A fitted model's guesses for materials that may not exist

Formula, Symmetry, System, Method, Remark, Result
rhombohedral KMo6Se8, R-3, -, ML-r2SCAN, -, net spin moment 0.00 Bohr magnetons per atom
magnesium antimonide (0001) (P-3m1) with an yttrium scandate (100) (Pnma) overlayer, -, -, ML-r²SCAN+rVV10, -, smallest cross-interface atomic separation 1.9 Å
hexagonal InCo3Ni3, P-6, -, ML-r2SCAN, -, abs((N_↑ − N_↓)/(N_↑ + N_↓)) at E_F 61 %
monoclinic ordered MnGe0.5Sn0.5, P21/m, "neutral V(Ge) defect, germanium-rich environment", ML-r2SCAN, -, change in total magnetic moment 1.3 μ_B
orthorhombic Pt6CuAl5, Immm, -, ML-r2SCAN, -, predicted band gap with SOC 0.0 eV
rhombohedral Nb3Cd2BO11, R-3m, -, ML-r2SCAN, -, phonon free energy F_ph(1000 K) -211 meV per atom
rhombohedral SmAg3Se3, R-3, "F(Se) defect, under the most favorable growth conditions for the defect", ML-r²SCAN+rVV10 with HSE06 band edges, further charges may be stable, defect formation energy at the valence band maximum (q = +1) 0.7 eV
hexagonal LaPd6CaSi3, P-6m2, -, ML-r2SCAN, -, reflectivity at 650 nm 52 %